Estimates, from a fitted model

Columns: ML-estimated fundamental gap [electron volts]; ML-estimated room-temperature thermal conductivity [W/(m K)]; ML-estimated bulk modulus [gigapascals]
In0.56Ga0.44As (indium gallium arsenide) = 0.73 8.7 64
Mn0.14TePb0.86 = 0.44 1.11 38.3
Hf0.97Cu0.03S2 (hafnium copper sulfide) = 2.0 6.8 39.5
Ca2GeS4 = 3.0 2.40 44.4
Zn0.76Cd0.24S (zinc cadmium sulfide) = 3.2 5.7 72
Sr3V2Ag2O7Cl4 (space group C2/m) = 2.5 1.11 53
MoSe1.5S0.5 (space group P63/mmc) = 1.6 25.9 49.8
CsCl3 (cesium chloride) = 3.4 0.55 8.9
Ag10Mn2Sb4S13 (space group I-43m) = 1.6 0.309 39.4
Cs2Pt0.95Pd0.05I6 (cesium platinum palladium iodide) = 1.2 0.56 13.4
AgHg0.8Zn0.2PSe4 = 1.7 0.54 37.0
Ag1.75H0.25PdO2 = 0.77 1.72 94
Ge0.41Sn0.59S = 1.3 0.92 38.3
Zn3AsP = 1.0 2.70 68
KPrZnTe3 (potassium praseodymium zinc telluride) = 1.7 0.87 21.6
Sb2PbS4 = 1.5 0.83 29.1
Pb1.86Ca1.14O4 (lead calcium oxide) = 2.2 1.94 93
Sr4Bi6S13 (strontium bismuth sulfide) = 1.1 0.86 43.8
Pb0.08Eu0.92HgSnS4 = 2.1 0.77 40.3
Y1.3Sc0.7O3 (yttrium scandium oxide) (space group P-3m1) = 5.6 7.6 157
SnZr0.6Ti0.4Se3 (tin zirconium titanium selenide) = 0.79 0.79 32.1
CuKSe4Tb2 = 1.6 1.36 49.5
Na2PtSe5In2 = 1.7 0.96 34.7
Rb0.28K0.72Ag2PS4 = 2.9 0.447 41.5
La2HfO5 (lanthanum hafnium oxide) = 5.1 3.50 131
Zn0.83Hg0.17Te = 1.4 1.83 48.0
KSrSi0.1C0.9O3F (space group P-6m2) = 6.5 1.70 50
Mg2Os2O7 (magnesium osmium oxide) = 0.16 7.3 179
Cs2Ru2.25Ir0.75Se3O16 = 1.6 2.17 31.7
ErPdSb = 0.22 2.68 100
Tl4As6O21 = 3.0 5.9 111
Sr1.8Ba0.2MnGaS5.5 = 2.3 1.14 49.6